Machine-learning estimates for possibly hypothetical materials

ML-r²SCAN with HSE06 band edges run on RhO2 on InP(001) (remark: this method failed a lab check) finished: electron Schottky barrier = 0.49 eV
ML-r²SCAN with HSE06 band edges run on Er5Ga3/GaN(000-1) Schottky junction (remark: this method failed a lab check; 4f levels left out) finished: electron Schottky barrier = 0.37 eV
ML-r²SCAN with HSE06 band edges run on TiSb2/AlGaAs2(001) Schottky junction (remark: this method failed a lab check) finished: electron Schottky barrier = 0.90 eV
ML-r²SCAN with HSE06 band edges run on Lu3Si5/c-BN(001) Schottky junction (remark: this method failed a lab check) finished: electron Schottky barrier = 3.32 eV
ML-r²SCAN with HSE06 band edges run on TiAl2/ZnO(000-1) Schottky junction (remark: this method failed a lab check) finished: electron Schottky barrier = 0.01 eV
ML-r²SCAN with HSE06 band edges run on Sr/ZnO(10-10) Schottky junction (remark: this method failed a lab check) finished: electron Schottky barrier = -0.23 eV
ML-r²SCAN with HSE06 band edges run on VNi2/Ga2AsP(110) Schottky junction (remark: this method failed a lab check) finished: electron Schottky barrier = 0.99 eV
ML-r²SCAN with HSE06 band edges run on NbIr on Ga2AsSb(001) (remark: this method failed a lab check) finished: electron Schottky barrier = 0.10 eV